| formula | symmetry | method | optical absorption edge at 10 μm⁻¹ (direct transitions only) [eV] |
|---|---|---|---|
| F6OsRa | P-1 | ML-r²SCAN shifted to the HSE06 gap | 6.30 |
| calomel (ClHg) | - | ML-r²SCAN+rVV10 shifted to the HSE06 gap | 3.86 |